Estimates for ideal, clean interfaces

When SrMg(100) on GaAs(100) is calculated with surrogate r²SCAN+rVV10 (remark: this method failed a lab check: work of separation), the work of separation W_sep is 2.65 J/m².

We ran surrogate r²SCAN+rVV10 on Nb4AlC3(0001) on ZrB2(10-11) and found that its work of separation W_sep is 4.18 J/m².

We ran surrogate r²SCAN+rVV10 on P4/mbm YB4(110) on R-3m GaGeTe(0001) (remark: this method failed a lab check: work of separation) and found that its work of separation W_sep is 0.98 J/m².

We ran surrogate r²SCAN+rVV10 on YbPd(110) on PdCu3(100) and found that its work of separation W_sep is 2.83 J/m².

When TlAlF4(001) on CaTe(100) is calculated with surrogate r²SCAN+rVV10, the work of separation W_sep is 0.2 J/m².

When Nb3B2(110) on YNi2(111) is calculated with surrogate r²SCAN+rVV10, the work of separation W_sep is 3.81 J/m².

We ran surrogate r²SCAN+rVV10 on SrRuO3(100) on YScO3(100) (remark: this method failed a lab check: work of separation) and found that its work of separation W_sep is 3.3 J/m².

We ran surrogate r²SCAN+rVV10 on ZnO(10-10) on InF3(01-12) and found that its work of separation W_sep is 0.87 J/m².

We ran surrogate r²SCAN+rVV10 on ferroelectric orthorhombic HfO2(110) on BaZrO3(110) and found that its work of separation W_sep is 2.05 J/m².

We ran surrogate r²SCAN+rVV10 on Au(111) on CsCl(110) (remark: this method failed a lab check: work of separation) and found that its work of separation W_sep is 0.44 J/m².

When Ta(110) on NiO(100) is calculated with surrogate r²SCAN+rVV10 (remark: this method failed a lab check: work of separation), the work of separation W_sep is 1.52 J/m².

When α-W(110) on YPo(100) is calculated with surrogate r²SCAN+rVV10, the work of separation W_sep is 1.93 J/m².